# Neural-network predictions for possibly hypothetical materials (not calculations)

ML-r²SCAN run on PbK₄O₄ [P1̄] finished: formation energy with spin-orbit coupling = -1.4 eV/atom
ML-r²SCAN run on Ti₄ZrHf [F4̄3m] finished: formation energy with spin-orbit coupling = 0.1 eV/atom
ML-r²SCAN run on Ca2Al4ZnSi3 [P21] finished: formation energy with spin-orbit coupling = -0.3 eV/atom
ML-r²SCAN run on Al₂In₆Cu [C2/m] finished: formation energy with spin-orbit coupling = 0.1 eV/atom
ML-r²SCAN run on Ru₂AsO₆ [P4₂/mnm] finished: formation energy with spin-orbit coupling = -1.1 eV/atom
ML-r²SCAN run on Pt₂InCa₂ [Immm] finished: formation energy with spin-orbit coupling = -0.9 eV/atom
ML-r2SCAN+U+rVV10 run on MnFr₂Cl₆ [Fm3̄m] finished: formation energy with spin-orbit coupling = -1.7 eV/atom
ML-r²SCAN run on Mo₂Sr₃O₆N₂ [P2] finished: formation energy with spin-orbit coupling = -2.3 eV/atom
ML-r²SCAN run on Ru₅As₄ [P6̄m2] finished: formation energy with spin-orbit coupling = -0.2 eV/atom
ML-r²SCAN run on Mg3Ta2Ti8Mn5Sn2Ir [I4mm] finished: formation energy with spin-orbit coupling = -0.2 eV/atom
ML-r2SCAN+U+rVV10 run on Cr₂TeO₃Cl₂ [P2₁/m] finished: formation energy with spin-orbit coupling = -1.6 eV/atom
ML-r²SCAN run on Bi₂Zr₂La₂SO₁₀ [P1̄] finished: formation energy with spin-orbit coupling = -2.8 eV/atom